At the ML-r2SCAN level, tetragonal Al$_{2}$Fe$_{2}$CoMo$_{2}$Pt (P4/mmm, No. 123) shows a free-carrier plasma frequency of 3.32 eV. At the ML-r2SCAN level, triclinic SrBi$_{4}$S$_{8}$ (P-1, No. 2) shows a r2SCAN high-frequency relative permittivity of 9.4. According to ML-r²SCAN+rVV10 with HSE06 band edges, monolayer PtS$_{2}$ contacted by WSi$_{2}$(110) (remark: this method failed a lab check) has a barrier height Φ$_{Bn}$ of 1.09 eV. At the ML-HSE06 level, K2Ag2PaSe4 (C2/m) shows an estimated bandgap of 1.93 eV.